| Compound | Symmetry | Method | Remark | Maximum zone-center phonon frequency (no LO-TO splitting) [cm^-1] |
|---|---|---|---|---|
| Ba2ScAg5Se6 | C2/m | ML-r2SCAN+rVV10 | without LO-TO splitting | 244 |
| MnMoSO8 | P-31m | ML-r2SCAN+U+rVV10 | without LO-TO splitting | 1048 |